Surrogate-model predictions

{"compound": "hexagonal HfB2 (0001) on a tetragonal PaAs2 (001) substrate", "method": "ML-predicted r²SCAN+rVV10", "ideal work of separation (W_sep) [J/m²]": 3.35}
{"compound": "anti-ThCr2Si2-type Gd2BiO2 (001) on a tetragonal YSi2 (103) substrate", "method": "ML-predicted r²SCAN+rVV10", "ideal work of separation (W_sep) [J/m²]": 2.01}